1. film of Ti6O(0001) on copper indium telluride (110): ML-r2SCAN+rVV10 with HSE06 band edges (remark: this method failed a lab check) n-type Schottky barrier height 0.11 eV
2. film of TmIn3(111) on CaGeN2(110): ML-r2SCAN+rVV10 with HSE06 band edges (remark: this method failed a lab check; 4f levels left out) n-type Schottky barrier height 1.92 eV
3. film of gold(111) on beryllium oxide (10-10): ML-r2SCAN+rVV10 with HSE06 band edges (remark: this method failed a lab check) n-type Schottky barrier height 5.58 eV
4. film of potassium(111) on calcium sulfide (100): ML-r2SCAN+rVV10 with HSE06 band edges (remark: this method failed a lab check) n-type Schottky barrier height 0.16 eV